Machine-learning estimates, not calculations

formula & space group & case & method & remark & result \\
\hline
monoclinic HfO2 & - & N in an interstitial position complexed with In incorporated on the Hf sublattice (N_i–In_Hf) & estimated hybrid DFT (HSE06) & shallow levels aren't counted & donor level (0/+) above Ev 2.34 eV \\
α-quartz GeO2 & #152 & Y incorporated on the Ge sublattice complexed with Si incorporated on the Ge sublattice (Y_Ge–Si_Ge) & surrogate hybrid DFT (HSE06) & shallow levels aren't counted & donor level (0/+) above Ev 1.19 eV \\
4H-SiC & - & Fe in an interstitial position complexed with K incorporated on the Si sublattice (Fe_i–K_Si) & surrogate hybrid DFT (HSE06) & shallow levels aren't counted & donor level (0/+) above Ev 0.73 eV \\
wurtzite GaN & P63mc & vacancy of N next to a vacancy of N & estimated hybrid DFT (HSE06) & shallow levels aren't counted & double donor level (+/2+) above Ev 2.4 eV \\
wurtzite AlN & P63mc & W on Al's site next to interstitial Co & estimated hybrid DFT (HSE06) & shallow levels aren't counted & double acceptor level (2-/-) above Ev 5.25 eV \\
sinoite (Si2N2O) & - & Y incorporated on the Si sublattice complexed with P incorporated on the O sublattice (Y_Si–P_O) & ML-estimated hybrid DFT (HSE06) & shallow levels aren't counted & double donor level (+/2+) above Ev 1.36 eV \\
MgO & Fm-3m & C on O's site next to Li on Mg's site & ML-hybrid DFT (HSE06) & shallow levels aren't counted & acceptor level (-/0) above Ev 3.05 eV \\
quartz (SiO2) & #154 & S incorporated on the O sublattice complexed with Hf incorporated on the Si sublattice (S_O–Hf_Si) & estimated hybrid DFT (HSE06) & shallow levels aren't counted & double donor level (+/2+) above Ev 1.23 eV \\
As1 Ga1 & - & K in an interstitial position complexed with Ta incorporated on the Ga sublattice (K_i–Ta_Ga) & ML-estimated hybrid DFT (HSE06) & shallow levels aren't counted & triple donor level (2+/3+) above Ev 0.3 eV \\
Ge & - & Mn in an interstitial position complexed with a substitutional Sn atom (Mn_i–Sn_Ge) & ML-hybrid DFT (HSE06) & shallow levels aren't counted & double donor level (+/2+) above Ev 0.22 eV \\
CuAu-I ordered InGaAs2 & P-4m2 & Ca on In's site next to Nb on In's site, an ordered alloy & estimated hybrid DFT (HSE06) & shallow levels aren't counted & transition level (-/+) above Ev 0.56 eV \\
corundum (Al2O3) & - & Te incorporated on the O sublattice complexed with Li incorporated on the Al sublattice (Te_O–Li_Al) & ML-predicted hybrid DFT (HSE06) & shallow levels aren't counted & transition level (3+/4+) above Ev 0.99 eV \\
wurtzite BeO & #186 & C incorporated on the O sublattice complexed with B incorporated on the Be sublattice (C_O–B_Be) & estimated hybrid DFT (HSE06) & shallow levels aren't counted & double donor level (+/2+) above Ev 2.14 eV \\
monoclinic ZrO2 & #14 & Cu in an interstitial position complexed with Ta incorporated on the Zr sublattice (Cu_i–Ta_Zr) & ML-estimated hybrid DFT (HSE06) & shallow levels aren't counted & double donor level (+/2+) above Ev 4.26 eV \\
cubic Sc2O3 & - & Mn in an interstitial position complexed with Mn incorporated on the Sc sublattice (Mn_i–Mn_Sc) & ML-estimated hybrid DFT (HSE06) & shallow levels aren't counted & acceptor level (-/0) above Ev 4.09 eV \\
c-In2O3 & - & F in an interstitial position complexed with Sc incorporated on the In sublattice (F_i–Sc_In) & ML-estimated hybrid DFT (HSE06) & shallow levels aren't counted & acceptor level (-/0) above Ev 1.12 eV \\
diamond (C) & - & O in an interstitial position complexed with a substitutional Al atom (O_i–Al_C) & ML-hybrid DFT (HSE06) & shallow levels aren't counted & transition level (3-/-) above Ev 4.68 eV \\
Si & - & substitutional Pd atom complexed with a substitutional O atom (Pd_Si–O_Si) & surrogate hybrid DFT (HSE06) & shallow levels aren't counted & double donor level (+/2+) above Ev 0.09 eV \\
β-Si3N4 & - & Zr incorporated on the Si sublattice complexed with Re incorporated on the Si sublattice (Zr_Si–Re_Si) & ML-predicted hybrid DFT (HSE06) & shallow levels aren't counted & triple acceptor level (3-/2-) above Ev 5.46 eV \\
HfSiO4 & I41/amd & In on Si's site next to Mg on Si's site & ML-estimated hybrid DFT (HSE06) & shallow levels aren't counted & acceptor level (-/0) above Ev 1.13 eV \\
rhombohedral LaAlO3 & #167 & Zn incorporated on the Al sublattice complexed with As incorporated on the La sublattice (Zn_Al–As_La) & ML-hybrid DFT (HSE06) & shallow levels aren't counted & triple donor level (2+/3+) above Ev 0.28 eV \\
2H-WSe2 & #194 & Be in an interstitial position complexed with I incorporated on the Se sublattice (Be_i–I_Se) & estimated hybrid DFT (HSE06) & shallow levels aren't counted & triple donor level (2+/3+) above Ev 0.47 eV \\
zinc-blende Si0.5Ge0.5 & - & Cr in an interstitial position complexed with Sn incorporated on the Ge sublattice (Cr_i–Sn_Ge), chemically ordered alloy & ML-estimated hybrid DFT (HSE06) & shallow levels aren't counted & double donor level (+/2+) above Ev 0.11 eV \\
anatase TiO2 & - & Mn in an interstitial position complexed with Ga incorporated on the Ti sublattice (Mn_i–Ga_Ti) & ML-hybrid DFT (HSE06) & shallow levels aren't counted & acceptor level (-/0) above Ev 3.37 eV \\
beta-Ga2O3 & C2/m & C on Ga's site next to interstitial O & ML-estimated hybrid DFT (HSE06) & shallow levels aren't counted & triple donor level (2+/3+) above Ev 0.57 eV \\